These calculated values have been blurred a little, so none is exact.

Note that the approximate r2SCAN+rVV10 with HSE06 band edges hole barrier from the lower sheet into the upper for a PtTeS/WTeSe heterobilayer (remark: unreliable, as it has next to no gap; this method failed a lab check: barrier for holes) is 1.13 eV.
The hole barrier from the lower sheet into the upper that approximate r2SCAN+rVV10 with HSE06 band edges assigns to a HfS₂/BiTeCl heterobilayer (remark: this method failed a lab check: barrier for holes) is about -0.44 eV.
Next is HfNI on In2Se3-tet (remark: this method failed a lab check: barrier for holes), where approximate r2SCAN+rVV10 with HSE06 band edges puts the hole barrier from the lower sheet into the upper at -0.15 eV.
Property: hole barrier from the lower sheet into the upper; system: Mo0.25W0.75S2 on MoTe2 (remark: this method failed a lab check: barrier for holes); approximate r2SCAN+rVV10 with HSE06 band edges value: 0.83 eV.
Question: For a SnS/WTeS heterobilayer (remark: this method failed a lab check: barrier for holes), what is the hole barrier from the lower sheet into the upper in approximate r2SCAN+rVV10 with HSE06 band edges? Answer: -0.65 eV.
The predicted hole barrier from the lower sheet into the upper for CaFI on In2Se3-oct (remark: this method failed a lab check: barrier for holes), using approximate r2SCAN+rVV10 with HSE06 band edges, is about 0.18 eV.
Modelling a SiH/SnSe₂ heterobilayer (remark: unreliable, as it has next to no gap; this method failed a lab check: barrier for holes) with approximate r2SCAN+rVV10 with HSE06 band edges, one finds that the hole barrier from the lower sheet into the upper is -0.99 eV.
Next is MoTeSe on MoSeTe (remark: this method failed a lab check: barrier for holes), where approximate r2SCAN+rVV10 with HSE06 band edges puts the hole barrier from the lower sheet into the upper at about 0.66 eV.
Property: hole barrier from the lower sheet into the upper; system: a MoO₃/GaSe heterobilayer (remark: unreliable, as it has next to no gap; this method failed a lab check: barrier for holes); approximate r2SCAN+rVV10 with HSE06 band edges value: about 2.7 eV.
The predicted hole barrier from the lower sheet into the upper for a WSTe/PdS₂ heterobilayer (remark: this method failed a lab check: barrier for holes), using approximate r2SCAN+rVV10 with HSE06 band edges, is about -1.78 eV.
The short answer is that the approximate r2SCAN+rVV10 with HSE06 band edges hole barrier from the lower sheet into the upper for a HfSeS/W₀.₂₅Mo₀.₇₅Te₂ heterobilayer (remark: this method failed a lab check: barrier for holes) is about 0.99 eV.
In approximate r2SCAN+rVV10 with HSE06 band edges, the hole barrier from the lower sheet into the upper associated with TiNBr on MoSe2 (remark: unreliable, as it has next to no gap; this method failed a lab check: barrier for holes) is 1.70 eV.
Our approximate r2SCAN+rVV10 with HSE06 band edges estimate of the hole barrier from the lower sheet into the upper for a Bi₂Te₃/MoS₂ heterobilayer (remark: this method failed a lab check: barrier for holes) is -0.7 eV.
Approximate r2SCAN+rVV10 with HSE06 band edges | GaS on PbBi2Te4 (remark: this method failed a lab check: barrier for holes) | hole barrier from the lower sheet into the upper | about 1.33 eV
For YOBr on MoS2 (remark: this method failed a lab check: barrier for holes), the hole barrier from the lower sheet into the upper at the approximate r2SCAN+rVV10 with HSE06 band edges level of theory is 2.1 eV.
For an In2Se3-tet/WSe₂ heterobilayer (remark: this method failed a lab check: barrier for holes), the hole barrier from the lower sheet into the upper expected from approximate r2SCAN+rVV10 with HSE06 band edges is about 0.32 eV.
In this work, the hole barrier from the lower sheet into the upper for WTeS on In2Se3-oct (remark: this method failed a lab check: barrier for holes) at the approximate r2SCAN+rVV10 with HSE06 band edges level is about -0.74 eV.
